a-SiO<sub>2</sub>/a-HfO<sub>2</sub> interface with Ge–Rb oxide interlayer (cation ratio 75:25); ML-r2SCAN (remark: a learned potential made the glass; this method failed a lab check; the HfO2 is largely crystalline); threshold voltage shift -0.700 V
CuPdBr<sub>6</sub> [C2/m, no. 12]; ML-r2SCAN+rVV10; electron effective mass m* 1.80 m0
Gd3Si5 on In2AsP(001); ML-r2SCAN; interfacial energy γ -0.11 J/m²
YPdSi [Pnma], (210) surface; ML-RPBE; E<sub>ad</sub> of H using RPBE -0.41 eV
Gd<sub>2</sub>Bi<sub>4</sub>O<sub>9</sub> [Ibam, no. 72]; ML-r2SCAN; E<sub>form</sub> -2.05 eV/atom
Sc<sub>6</sub>AsP<sub>3</sub>S<sub>2</sub> [C2/m, no. 12]; ML-r2SCAN; bulk elastic modulus 100 GPa
vanadium oxyphosphate (VPO<sub>5</sub>) [P-1, no. 2]; ML-r2SCAN (remark: without LO-TO splitting); highest phonon wavenumber at q = 0 (without LO–TO splitting) 1169 1/cm
P-421c Pd4Se(100) on R-3m MgAl2Se4(0001); ML-r2SCAN+rVV10 (remark: this method failed a lab check); interfacial work of separation 0.94 J/m²
ZnMoO4 [Cmcm], Nb on Mo's site; ML-r2SCAN with HSE06 band edges (remark: further charges may be stable); ε(0/-) − E<sub>v</sub> 1.33 eV
Na<sub>2</sub>Li<sub>4</sub>AlGeO<sub>8</sub> [I-42m, no. 121]; ML-r2SCAN+U; elastic shear modulus 33.9 GPa
Th<sub>3</sub>OsCu<sub>4</sub>Te<sub>4</sub> [P4/mmm, no. 123]; ML-r2SCAN+rVV10; bulk elastic modulus 83 GPa
amorphous GeO<sub>2</sub>–MgO (58 mol% GeO<sub>2</sub>, 42 mol% MgO); ML-HSE06 (remark: a learned potential made the glass); predicted bandgap with tail states 4.54 eV
Ca<sub>2</sub>Al<sub>6</sub>O<sub>11</sub> [C2/m, no. 12], (100) face; ML-r2SCAN; E<sub>surf</sub> 1.10 J/m²
Zr<sub>12</sub>Sn<sub>3</sub>MoO<sub>32</sub> [I-43m, no. 217]; ML-r2SCAN; bulk elastic modulus 203 GPa
TlSn<sub>2</sub>Br<sub>5</sub> [I4/mcm, no. 140], (001) face, from the bulk band edges; ML-r2SCAN+rVV10; ionisation energy 5.91 eV
Ti3RhN [Imma], neutral N vacancy, N-rich; ML-r2SCAN; formation energy E<sub>f</sub> 4.55 eV
PtZn<sub>3</sub> [I4/mmm, no. 139]; ML-r2SCAN; predicted E<sub>gap</sub> 0.00 eV
Pd<sub>3</sub>In [Pm-3m, no. 221]; ML-r2SCAN; predicted E<sub>gap</sub> 0.00 eV
CsSrSb [P63/mmc], (10-12) surface; ML-r2SCAN+rVV10; ionisation energy 2.61 eV
amorphous Si<sub>0.56</sub>Ta<sub>0.3</sub>Mg<sub>0.14</sub>O<sub>1.46</sub>N<sub>0.37</sub>; an ML model of a learned potential; mass density ρ<sub>m</sub> 4.27 g cm⁻³
amorphous SiO<sub>2</sub>-TeO<sub>2</sub> (molar ratio 71:29); ML-r2SCAN+rVV10 (remark: a learned potential made the glass); material density 3.33 g cm⁻³
BiScSe<sub>3</sub> [R3c, no. 161], Vac<sub>Se</sub> migration, ion charge: -2, path: the easiest; ML-HSE06 on a learned potential's paths; diffusion barrier 0.70 eV
crystalline TaTiN<sub>2</sub>/a-Al<sub>2</sub>O<sub>3</sub> stack, interfacial oxygen 7 nm⁻²; ML-r2SCAN (remark: a learned potential made the glass); unrelaxed W<sub>sep</sub> 4.04 J/m²
R-3m KPrO2(10-14) on F-43m ZnSe(110); ML-r2SCAN+rVV10 with HSE06 band edges (remark: 4f levels left out); VBO (KPrO<sub>2</sub> relative to ZnSe) -0.65 eV